Properties predicted by machine learning (not simulated directly)

Calculations on monoclinic MnMg₃Se₄ (Cm) with ML-r²SCAN+U and HSE06 yield a largest piezoelectric shear constant d of 12.9 pC/N.
With ML-r²SCAN, we obtain for cubic RhSbSe (P2₁3) a largest piezoelectric shear constant d of 2.02 pC/N.
Calculations on BeZn2Cd7Se10 (I-4) with ML-r²SCAN+rVV10 and r²SCAN yield a largest piezoelectric shear constant d of 6.2 pC/N.
Calculations on monoclinic FeY₁₅O₂₄ (C2) with ML-r²SCAN and HSE06 yield a largest piezoelectric shear constant d of 0.39 pC/N.
Calculations on rhombohedral Li₄Ta₃AsO₁₂ (R3) with ML-r²SCAN yield a largest piezoelectric shear constant d of 16.5 pC/N.
Calculations on rhombohedral K₄SrSn₃Te₉ (R3) with ML-r²SCAN+rVV10 and r²SCAN yield a largest piezoelectric shear constant d of 15.9 pC/N.
With ML-r²SCAN+rVV10 and r²SCAN, we obtain for Ba2In2Se5 (Pna21) a largest piezoelectric shear constant d of 11.6 pC/N.
Calculations on orthorhombic Ca₂ScAlO₅ (Ima2) with ML-r²SCAN yield a largest piezoelectric shear constant d of 7.9 pC/N.